Rough figures, taken from calculations and perturbed at random.

Approximate r2SCAN meta-GGA | Ge in place of Ga or In at the interface of In0.25Ga0.75As on GaAs(001) (0.78×10¹⁴ per cm²) | segregation energy (from the interior of GaAs) | about -0.05 eV
Next is migration of the Mo$_{Ni}$–V$_{Ni}$ pair in NiSi (Pnma, orthorhombic), where approximate r2SCAN meta-GGA puts the upper bound on the migration barrier (in all three dimensions) at 2.08 eV.
The short answer is that the approximate HSE06 + spin-orbit coupling electron barrier from the first layer into the second for the GaN–In$_{0.125}$Al$_{0.125}$Ga$_{0.75}$N heterointerface, pseudomorphic on GaN(0001) is -0.07 eV.
The approximate HSE06 hybrid DFT data give the shift of the band offsets (In0.25Ga0.75As less GaAs) for the P-on-As substitutional defect at the interface of In$_{0.25}$Ga$_{0.75}$As on (001)-oriented GaAs (impurity sheet density 1.56×10¹⁴ cm⁻²) as about 0.01 eV.
For a system consisting of B on Al's site next to O on N's site in wurtzite AlN (P63mc), the approximate HSE06 hybrid DFT binding energy (positive if they attract) (between neutral defects) is about 1.47 eV.
The approximate r2SCAN meta-GGA value of the segregation energy (from the interior of In0.5Ga0.5As) for substitutional Sn on the Ga or In site at the In$_{0.5}$Ga$_{0.5}$As/InP(001) heterointerface (impurity sheet density 0.72×10¹⁴ cm⁻²) is 0.08 eV.
Q: What is the approximate r²SCAN with HSE06 band edges hole barrier for a film of CrB on GaN(000-1) (remark: this method failed its lab check)? A: 2.40 eV.
Approximate HSE06 hybrid DFT puts the migration barrier (within the (0 0 1) plane) for Se migration by the vacancy mechanism in SiC (P63mc, 4H, on Si's site, paired with a vacancy of Si, charge -2) at about 4.64 eV.
Checked the approximate HSE06 hybrid DFT transition level above valence band (-1/-2) for the Ta–vacancy complex (Ta$_{Mo}$–V$_{S}$) in 2H-MoS$_{2}$ (P6$_{3}$/mmc) and got about 1.3 eV.
Within approximate HSE06 hybrid DFT, the binding energy (positive if they attract) (between neutral defects) for the Sb–vacancy complex (Sb$_{Ge}$–V$_{Ge}$) in rutile GeO$_{2}$ (remark: the host may rearrange around Sb_Ge–v_Ge(0); v_Ge(0) can rearrange into a lower defect; the host may rearrange around v_Ge(0); v_Ge can rearrange into a lower defect) comes to about 3.15 eV.
Estimated metastable transition level below conduction band (+1/0) for As on Si's site next to As on Si's site in α-quartz SiO2 (P3221) (remark: the host may rearrange around As_Si–As_Si(0)) (approximate HSE06 hybrid DFT): about 4.95 eV.
At the approximate HSE06 hybrid DFT level, the binding energy (positive if they attract) (between neutral defects) for the vacancy–vacancy complex (V$_{Si}$–V$_{Si}$) in 4H-CSi (remark: v_Si–v_Si(0) can rearrange into a lower defect; v_Si can rearrange into a lower defect) is 0.51 eV.
In this work, the metastable transition level below conduction band (-3/-4) for the C–C complex (C$_{O}$–C$_{O}$) in monoclinic O$_{2}$Zr (remark: a level of C_O–C_O may be missing) at the approximate HSE06 hybrid DFT level is 1.73 eV.
At the approximate r²SCAN (VASP, relaxed) level, the shift of the electron barrier for boron incorporated interstitially in an amorphous Ti$_{0.50}$(Si,Ge)0.50 film contacting Si$_{0.5}$Ge$_{0.5}$ (site 3 of sample 16, with 3 titanium, 4 germanium and 1 silicon neighbors) is about -0.1 eV.
Note that the approximate HSE06 hybrid DFT partition energy (inside In0.5Ga0.5P less inside GaAs) for substitutional Fe on the Ga or In site at the In$_{0.5}$Ga$_{0.5}$P/GaAs(001) heterointerface (impurity sheet density 1.56×10¹⁴ cm⁻²) is -0.23 eV.
